Surrogate-model predictions

Within surrogate HSE, a defect pair of a Ga atom occupying an In lattice site and C in an interstitial position (Ga_In–C_i) in cubic In2O3 is found to have an E_b (isolated defects minus complex) for Ga_In⁰ + C_i⁺¹ -> (Ga_In–C_i)⁺¹ of 0.71 eV.
Within ML-HSE, a defect pair of an Al atom occupying an Y lattice site and Co in an interstitial position (Al_Y–Co_i) in cubic Y2O3 [Ia-3, No. 206] is found to have an E_b (isolated defects minus complex) for Fermi energy at mid-gap of 0.64 eV.
Within surrogate HSE, a defect pair of a Ba atom occupying a Zn lattice site and a Na atom occupying a Zn lattice site (Ba_Zn–Na_Zn) in zinc-blende ZnSe is found to have an E_b (isolated defects minus complex) for Ba_Zn⁰ + Na_Zn⁻¹ -> (Ba_Zn–Na_Zn)⁻¹ of 0.06 eV.
A defect pair of a C atom occupying an O lattice site and a Ti atom occupying a Ge lattice site (C_O–Ti_Ge) in quartz-type GeO2 was studied in estimated HSE, where its E_b (isolated defects minus complex) for C_O⁻² + Ti_Ge⁰ -> (C_O–Ti_Ge)⁻² equals 0.22 eV.
Within ML-HSE, I on O's site next to I on O's site in rutile TiO2 [P42/mnm] is found to have an E_b (isolated defects minus complex) for I_O⁺³ + I_O⁺³ -> (I_O–I_O)⁺⁶ of -0.23 eV.
Vanadium (V, which isn't a vacancy) on C's site next to vanadium (V, which isn't a vacancy) on C's site in C [Fd-3m] was studied in ML-HSE, where its E_b (isolated defects minus complex) for vanadium_C⁻¹ + vanadium_C⁰ -> (vanadium_C–vanadium_C)⁻¹ equals 1.4 eV.
Within estimated HSE, a defect pair of a P atom occupying a Hf lattice site and a Zr atom occupying a Hf lattice site (P_Hf–Zr_Hf) in monoclinic HfO2 is found to have an E_b (isolated defects minus complex) for P_Hf⁻¹ + Zr_Hf⁰ -> (P_Hf–Zr_Hf)⁻¹ of 0.05 eV.
A defect pair of a Ga atom occupying a Be lattice site and an O vacancy (Ga_Be–V_O) in wurtzite BeO [P63mc, No. 186] was studied in ML-HSE, where its E_b (isolated defects minus complex) for Ga_Be⁰ + V_O⁰ -> (Ga_Be–V_O)⁰ equals 3.51 eV.
Within ML-HSE, a defect pair of a F atom occupying a N lattice site and H in an interstitial position (F_N–H_i) in cubic BN is found to have an E_b (isolated defects minus complex) for F_N⁺² + H_i⁺¹ -> (F_N–H_i)⁺³ of -1.23 eV.
Pd on Si's site next to Sb on Si's site in diamond cubic Si [Fd-3m] was studied in ML-predicted HSE, where its E_b (isolated defects minus complex) for Pd_Si⁻¹ + Sb_Si⁺¹ + e⁻ -> (Pd_Si–Sb_Si)⁻¹ equals 0.69 eV.
Within estimated HSE, a defect pair of a C atom occupying an O lattice site and a Sb atom occupying a Sn lattice site (C_O–Sb_Sn) in rutile SnO2 [P42/mnm, No. 136] is found to have an E_b (isolated defects minus complex) for Fermi energy at the valence band edge of -2.09 eV.
Within surrogate HSE, Fe on Ti's site next to K on Ti's site in tetragonal SrTiO3 is found to have an E_b (isolated defects minus complex) for Fermi energy at mid-gap of -0.2 eV.
A defect pair of an As atom occupying an O lattice site and a Na atom occupying a Si lattice site (As_O–Na_Si) in α-quartz SiO2 [P3221, No. 154] was studied in surrogate HSE, where its E_b (isolated defects minus complex) for As_O⁻¹ + Na_Si⁻³ -> (As_O–Na_Si)⁻⁴ equals -1.01 eV.
Within surrogate HSE, a defect pair of C in an interstitial position and H in an interstitial position (C_i–H_i) in cubic InP [F-43m, No. 216] is found to have an E_b (isolated defects minus complex) for neutral pair from neutral constituents of 1.91 eV.
A defect pair of a Ca atom occupying an Al lattice site and Ni in an interstitial position (Ca_Al–Ni_i) in wurtzite AlN was studied in estimated HSE, where its E_b (isolated defects minus complex) for Ca_Al⁻¹ + Ni_i⁰ -> (Ca_Al–Ni_i)⁻¹ equals 0.34 eV.
Within estimated HSE, Be on Ga's site next to Cu on In's site in CuAu-I ordered InGaAs2 [P-4m2] (an ordered alloy) is found to have an E_b (isolated defects minus complex) for Be_Ga⁻¹ + Cu_In⁰ -> (Be_Ga–Cu_In)⁻¹ of -0.01 eV.
A defect pair of an O vacancy and Cr in an interstitial position (V_O–Cr_i) in α-SnO [P4/nmm, No. 129] was studied in ML-predicted HSE, where its E_b (isolated defects minus complex) for V_O⁰ + Cr_i⁺¹ -> (V_O–Cr_i)⁺¹ equals 0.95 eV.
A defect pair of a Ge atom occupying a Ga lattice site and a Mn atom occupying a Ga lattice site (Ge_Ga–Mn_Ga) in hexagonal GaN was studied in ML-HSE, where its E_b (isolated defects minus complex) for neutral pair from neutral constituents equals 2.12 eV.
Within estimated HSE, a defect pair of a Ti atom occupying a Zr lattice site and F in an interstitial position (Ti_Zr–F_i) in HfZrO4 [Pc, No. 7] (an ordered alloy) is found to have an E_b (isolated defects minus complex) for Ti_Zr⁻² + F_i⁻¹ -> (Ti_Zr–F_i)⁻³ of 0.06 eV.
Within ML-HSE, Ag on La's site next to interstitial C in rhombohedral LaAlO3 [R-3c] is found to have an E_b (isolated defects minus complex) for Ag_La⁻² + C_i⁺¹ -> (Ag_La–C_i)⁻¹ of 1.6 eV.
A defect pair of a F atom occupying an O lattice site and a Ti atom occupying an In lattice site (F_O–Ti_In) in InGaZnO4 [P2/m, No. 10] (an ordered alloy) was studied in ML-estimated HSE, where its E_b (isolated defects minus complex) for neutral pair from neutral constituents equals -0.26 eV.
A defect pair of a B atom occupying a C lattice site and a F atom occupying a C lattice site (B_C–F_C) in 4H-SiC was studied in ML-HSE, where its E_b (isolated defects minus complex) for B_C⁻¹ + F_C⁺¹ -> (B_C–F_C)⁰ equals 1 eV.
A defect pair of a Br atom occupying an O lattice site and a C atom occupying a La lattice site (Br_O–C_La) in A-La2O3 was studied in ML-HSE, where its E_b (isolated defects minus complex) for neutral pair from neutral constituents equals 3.2 eV.
A defect pair of a Mg atom occupying a Zr lattice site and a Na atom occupying a Zr lattice site (Mg_Zr–Na_Zr) in m-ZrO2 was studied in ML-HSE, where its E_b (isolated defects minus complex) for Mg_Zr⁺¹ + Na_Zr⁻¹ -> (Mg_Zr–Na_Zr)⁰ equals 1.22 eV.
Within ML-predicted HSE, a defect pair of a La atom occupying a W lattice site and Ni in an interstitial position (La_W–Ni_i) in 2H-WS2 is found to have an E_b (isolated defects minus complex) for Fermi energy at the conduction band edge of 0.44 eV.
A defect pair of a Be atom occupying a Ca lattice site and a Ti atom occupying a Ca lattice site (Be_Ca–Ti_Ca) in cubic CaF2 was studied in ML-estimated HSE, where its E_b (isolated defects minus complex) for neutral pair from neutral constituents equals 0.74 eV.
A defect pair of a Hf atom occupying a Ga lattice site and an As vacancy (Hf_Ga–V_As) in zinc-blende GaAs [F-43m, No. 216] was studied in ML-predicted HSE, where its E_b (isolated defects minus complex) for Fermi energy at the valence band edge equals 0.01 eV.
A defect pair of an O vacancy and H in an interstitial position (V_O–H_i) in Si2N2O [Cmc21, No. 36] was studied in ML-estimated HSE, where its E_b (isolated defects minus complex) for neutral pair from neutral constituents equals 1.76 eV.
Br on O's site next to Zn on Ga's site in beta-Ga2O3 [C2/m] was studied in ML-estimated HSE, where its E_b (isolated defects minus complex) for neutral pair from neutral constituents equals 4.1 eV.
Within ML-HSE, a defect pair of a Cl atom occupying a S lattice site and F in an interstitial position (Cl_S–F_i) in zinc-blende ZnS is found to have an E_b (isolated defects minus complex) for Cl_S⁺¹ + F_i⁻¹ -> (Cl_S–F_i)⁰ of 0.74 eV.
Within estimated HSE, Al on Ga's site next to Sn on Ga's site in zinc-blende GaP [F-43m] is found to have an E_b (isolated defects minus complex) for Fermi energy at mid-gap of 0.02 eV.
A defect pair of a Ta atom occupying an Al lattice site and F in an interstitial position (Ta_Al–F_i) in alpha-Al2O3 [R-3c, No. 167] was studied in estimated HSE, where its E_b (isolated defects minus complex) for Ta_Al⁺¹ + F_i⁻¹ -> (Ta_Al–F_i)⁰ equals 1.05 eV.